Surrogate-model predictions

Compound  Method  Remark  Work of separation [J/m2]
cubic ZrMo₂(111) on cubic MgSe(100)  estimated r2SCAN+rVV10  this method failed a lab check: work of separation  1.79
Co(0001) on Ta-ended Ta2N(0001) (ε-Fe2N structure)  estimated r2SCAN+rVV10  this method has passed no lab check, and failed one on pairs that react  5.68
cubic ScSb(100) on β-ThCl₄(001)  estimated r2SCAN+rVV10  this method failed a lab check: work of separation  0.32
Pm-3m ScPt3(110) on Immm Sr2PdO3(001)  estimated r2SCAN+rVV10  this method failed a lab check: work of separation  1.75